Surrogate-model predictions

At the estimated r2SCAN+rVV10 level, Hf5Al3N(0001) [P6_3/mcm] deposited on NaInSe2(01-12) [R-3m] (remark: this method failed a lab check: work of separation) shows an ideal work of separation of 2.2 J/m2.
At the estimated r2SCAN+rVV10 level, Sr(001) on Al2O3(0001) (corundum structure) (remark: this method failed a lab check: a work of adhesion's change between two substrates) shows an ideal work of separation of 1.66 J/m2.
At the estimated r2SCAN+rVV10 level, yttrium phosphate (100) [I4_1/amd] deposited on CaO2H2(0001) [P-3m1] shows an ideal work of separation of 0.57 J/m2.
At the estimated r2SCAN+rVV10 level, thallium iodide (001) [Cmcm] deposited on barium chloride (100) [Pnma] shows an ideal work of separation of 0.44 J/m2.
According to estimated r2SCAN+rVV10, niobium nitride (100) [Fm-3m] deposited on silica(001) [P4_12_12] (remark: this method failed a lab check: work of separation) has an ideal work of separation of 1.83 J/m2.
According to estimated r2SCAN+rVV10, niobium diboride (11-20) [P6/mmm] deposited on KAgO(110) [I4/mmm] (remark: this method failed a lab check: work of separation) has an ideal work of separation of 1.81 J/m2.
According to estimated r2SCAN+rVV10, titanium monoselenide (10-10) [P6_3/mmc] deposited on potassium hexachlorostannate (100) [Fm-3m] (remark: this method failed a lab check: work of separation) has an ideal work of separation of 0.36 J/m2.
At the estimated r2SCAN+rVV10 level, LaGa2(10-12) [P6/mmm] deposited on indium phosphide (110) [F-43m] (remark: this method failed a lab check: work of separation) shows an ideal work of separation of 1.76 J/m2.
According to estimated r2SCAN+rVV10, Fd-3m YNi2(111) on P63/mmc Na3As(10-10) (remark: this method failed a lab check: work of separation) has an ideal work of separation of 1.5 J/m2.
According to estimated r2SCAN+rVV10, the strontium(001)–scheelite-type YLF(101) interface (remark: this method failed a lab check: a work of adhesion's change between two substrates) has an ideal work of separation of 0.49 J/m2.
According to estimated r2SCAN+rVV10, trititanium aluminide (10-10) [P6_3/mmc] deposited on PtCoO2(01-12) [R-3m] has an ideal work of separation of 4.2 J/m2.
At the estimated r2SCAN+rVV10 level, triiron aluminide (100) [Fm-3m] deposited on gallium nitride (100) [F-43m] (remark: this method failed a lab check: work of separation) shows an ideal work of separation of 4.51 J/m2.